At the ML-DFT (r2SCAN) level, a neutral O monovacancy in Ba₅Sb₂O₂ (P4/mmm, tetragonal) (O-rich) shows an E_f of 6.09 eV. At the ML-DFT (r2SCAN) level, a neutral Ge monovacancy in FeBe₄Ge (F-43m, cubic) (Ge-rich) shows an E_f of 1.04 eV. According to ML-DFT (r2SCAN), a neutral Au monovacancy in YAuSi (P-6m2, hexagonal) (Au-rich) has an E_f of 2.18 eV. According to ML-r2SCAN+U, a neutral Au monovacancy in Mn₂CrAu₄O₈ (Pm, monoclinic) (Au-rich) has an E_f of 0.51 eV. According to ML-DFT (r2SCAN), a neutral Se monovacancy in PbCdRu₂Se₇ (Imma, orthorhombic) (Se-rich) has an E_f of 1.42 eV. According to ML-DFT (r2SCAN), a neutral Ag monovacancy in AgZnIn₄ (P4/nbm, tetragonal) (Ag-rich) has an E_f of 0.33 eV. At the ML-DFT (r2SCAN) level, a neutral O monovacancy in NaBe₂Nb₃Zn₂O₁₂ (P-1, triclinic) (O-rich) shows an E_f of 5.45 eV. According to ML-DFT (r2SCAN), a neutral Te monovacancy in Bi₂MgTe₄ (R-3m, rhombohedral) (Te-rich) has an E_f of 1.84 eV. According to ML-DFT (r2SCAN), a neutral Sc monovacancy in ScAlSi₂ (I-4m2, tetragonal) (Sc-rich) has an E_f of 3.14 eV. According to ML-DFT (r2SCAN), a neutral Si monovacancy in Ca₃Mg₃Si₂Ge (Pnma, orthorhombic) (Si-rich) has an E_f of 2.56 eV. According to ML-DFT (r2SCAN), a neutral Hf vacancy in Bi2Hf5N4 (P-3m1) (Hf-rich) has an E_f of 2.54 eV. According to ML-DFT (r2SCAN), a neutral Ba monovacancy in Ba₂MgB₆O₁₂ (R-3, rhombohedral) (Ba-rich) has an E_f of 11.76 eV. According to ML-DFT (r2SCAN), a neutral O monovacancy in RbBaZrNbO₆ (P4/nmm, tetragonal) (O-rich) has an E_f of 5.85 eV. At the ML-DFT (r2SCAN) level, a neutral B vacancy in TiNiB2 (P4/nmm) (B-rich) shows an E_f of 1.83 eV. At the ML-DFT (r2SCAN) level, a neutral Mg monovacancy in Ba₃Mg₂Si₃O₁₁ (I-42d, tetragonal) (Mg-rich) shows an E_f of 9.59 eV. At the ML-DFT (r2SCAN) level, a neutral S monovacancy in SiS₂ (silicon disulfide) (Fd-3m, cubic) (S-rich) shows an E_f of 2.16 eV. According to ML-r2SCAN+rVV10, a neutral Ag vacancy in AgZrF6·4H2O (P21/c) (Ag-rich) has an E_f of 1.09 eV. At the ML-DFT (r2SCAN) level, a neutral O monovacancy in Ba₃Si₆O₉N₄ (P3, trigonal) (O-rich) shows an E_f of 5.67 eV. According to ML-DFT (r2SCAN), a neutral C monovacancy in C₁₁H₁₂O₅S (P-1, triclinic) (C-rich) has an E_f of 0.26 eV. At the ML-r2SCAN+rVV10 level, a neutral O monovacancy in Ti₄Si₂WO₁₅ (Cmc2₁, orthorhombic) (O-rich) shows an E_f of 4.06 eV. At the ML-DFT (r2SCAN) level, a neutral Mn monovacancy in Mn₆SAu (C2/m, monoclinic) (Mn-rich) shows an E_f of 0.85 eV. According to ML-DFT (r2SCAN), a neutral W monovacancy in WNi (Cmmm, orthorhombic) (W-rich) has an E_f of 2.39 eV. According to ML-DFT (r2SCAN), a neutral Sb monovacancy in Ni₂NbSb (P6₃/mmc, hexagonal) (Sb-rich) has an E_f of 2.70 eV. According to ML-DFT (r2SCAN), a neutral O monovacancy in SrAg₂GeO₄ (I222, orthorhombic) (O-rich) has an E_f of 2.99 eV. At the ML-DFT (r2SCAN) level, a neutral N monovacancy in Mg₄Sb₂N (I4/mmm, tetragonal) (N-rich) shows an E_f of 1.99 eV. At the ML-DFT (r2SCAN) level, a neutral Ge vacancy in Co21Ge2C6 (Fm-3m) (Ge-rich) shows an E_f of 1.51 eV. At the ML-DFT (r2SCAN) level, a neutral U monovacancy in U₂ZrN₃ (P-3m1, trigonal) (U-rich) shows an E_f of 2.19 eV. At the ML-DFT (r2SCAN) level, a neutral Mo monovacancy in La₃MoSn₅ (P-62c, hexagonal) (Mo-rich) shows an E_f of 0.29 eV. According to ML-DFT (r2SCAN), a neutral O vacancy in Li2BaW2O8 (P21/c) (O-rich) has an E_f of 5.10 eV. According to ML-r2SCAN+rVV10, a neutral Ba monovacancy in BaS (barium sulfide) (P6₃mc, hexagonal) (Ba-rich) has an E_f of 7.16 eV. According to ML-DFT (r2SCAN), a neutral Te monovacancy in Nb₃Te₄ (C2/m, monoclinic) (Te-rich) has an E_f of 3.01 eV. At the ML-DFT (r2SCAN) level, a neutral O vacancy in BaLaInSiO6 (F-43m) (O-rich) shows an E_f of 4.94 eV.